Machine-learning estimates, not calculations

compound	system	theory	remark	ε(-4/-6) − E_V [eV]
polar orthorhombic HfO2	As_Hf-F_i pair	estimated HSE06	shallow levels aren't counted	6.06